Machine-learning estimates, not calculations

When interstitial N atoms in charge state -3 in ZnTe (zinc-blende) is calculated with ML-estimated HSE06, the kinetic barrier to long-range diffusion is 1.43 eV.